Machine-learning estimates for real and hypothetical materials (not first-principles results)

| Formula | Space group | Case | Functional | Surface formation energy [J/m²] |
|---|---|---|---|---|
| SbOI (antimonyl iodide) | Pnma, no. 62 | (001) face | ML-r2SCAN+rVV10 | 0.2 |
| Th₄C₂O(0001) surface | R3̄m, no. 166 | - | ML-r²SCAN | 0.9 |
| RhIn(0001) surface | P3̄m1, no. 164 | - | ML-r2SCAN+D4 | 1.3 |
| LuIrO4 | Pnnm | (101) surface | ML-r²SCAN | 1.3 |
| Be3MoO4 | Fddd | (101) surface | ML-r2SCAN+U | 1.3 |
| Ti₃Zr₂Hf₅N₁₀(010) surface | Pnna, no. 52 | - | ML-r²SCAN | 1.6 |
| In₆Zr₄TiMg(001) surface | Cmmm, no. 65 | - | ML-r²SCAN | 1.3 |
| In₂Ti(511) surface | Cmmm, no. 65 | - | ML-r²SCAN | 1.0 |
| US₄H₂(221) surface | Cmce, no. 64 | - | ML-r2SCAN+rVV10 | 0.3 |
| CaSr(111̄) surface | C2/m, no. 12 | - | ML-r²SCAN | 0.4 |
| LiCe4S5 | P21/m | (100) surface | ML-r2SCAN+rVV10 | 0.8 |
| PtIrHfLuSb₂(101̄7) surface | R3m, no. 160 | - | ML-r2SCAN+rVV10 | 1.8 |
| VScZnO₄(112̄0) surface | P3m1, no. 156 | - | ML-r2SCAN+U | 1.4 |
| RaSiSe₃(112) surface | Pnma, no. 62 | - | ML-r2SCAN+rVV10 | 0.4 |
| InGeSiP | Pmc21 | (010) surface | ML-r2SCAN+rVV10 | 0.9 |
| W₇Ti(110) surface | P4/mmm, no. 123 | - | ML-r2SCAN+rVV10 | 3.7 |
| SrSc2O | R-3m | (01-15) surface | ML-r²SCAN | 0.6 |
| Ta8Pt | I4/mmm | (310) surface | ML-r2SCAN+rVV10 | 3.1 |
| CrTiGe(213̄1) surface | P6̄2m, no. 189 | - | ML-r²SCAN | 1.9 |
| AlIrHfMg(100) surface | F4̄3m, no. 216 | - | ML-r²SCAN | 1.8 |
| Ga₅AgTi₄(011) surface | Amm2, no. 38 | - | ML-r²SCAN | 1.5 |
| Pt₈Pr₂Si(131) surface | Amm2, no. 38 | - | ML-r²SCAN | 1.6 |
| SrLaHfAuO6 | C2/m | (20-1) surface | ML-r²SCAN | 1.0 |
| Y3AgN | Pm-3m | (111) surface | ML-r2SCAN+rVV10 | 1.4 |